triclinic Al$_9$BiCu$_2$O$_{51}$P$_{12}$ (P$\bar{1}$, no. 2); ML-r2SCAN; negative ratio of transverse to axial strain 0.21
orthorhombic RhTa$_4$Y (Cmcm, no. 63); ML-r2SCAN; negative ratio of transverse to axial strain 0.34
Sr2Au4ZnPd3 (P-4m2); ML-r2SCAN; negative ratio of transverse to axial strain 0.40
orthorhombic InSn$_3$Y$_4$ (Pmm2, no. 25); ML-r2SCAN; negative ratio of transverse to axial strain 0.26
hexagonal CaNi$_4$Sn$_6$ (P$\bar{6}$, no. 174); ML-r²SCAN+U; negative ratio of transverse to axial strain 0.34
tetragonal Pd$_2$SbZr$_2$ (P4/mbm, no. 127); ML-r2SCAN; negative ratio of transverse to axial strain 0.36
SrLa3YCd3Sb4S4 (Imm2); ML-r²SCAN+rVV10; negative ratio of transverse to axial strain 0.27
tetragonal Bi$_{16}$CaGa$_4$Pt$_{12}$Sr$_7$ (P$\bar{4}$m2, no. 115); ML-r²SCAN+rVV10; negative ratio of transverse to axial strain 0.39
monoclinic Nb$_3$S$_4$Se$_2$ (C2/m, no. 12); ML-r²SCAN+rVV10; negative ratio of transverse to axial strain 0.24
monoclinic Au$_{20}$Be$_9$Cu$_2$Pd$_{10}$ (P2/m, no. 10); ML-r2SCAN; negative ratio of transverse to axial strain 0.38
CaPt8 (Immm); ML-r2SCAN; negative ratio of transverse to axial strain 0.34
monoclinic S$_5$SiZr$_4$ (C2/m, no. 12); ML-r2SCAN; negative ratio of transverse to axial strain 0.24
rhombohedral AuPt$_2$Y$_4$ (R$\bar{3}$m, no. 166); ML-r2SCAN; negative ratio of transverse to axial strain 0.36
rhombohedral IrLa$_2$Pt$_3$ (R$\bar{3}$m, no. 166); ML-r2SCAN; negative ratio of transverse to axial strain 0.34
MgFeSiO4 (Pnma); ML-r²SCAN+U; negative ratio of transverse to axial strain 0.29
orthorhombic BaBe$_2$O$_3$ (Immm, no. 71); ML-r2SCAN; negative ratio of transverse to axial strain 0.26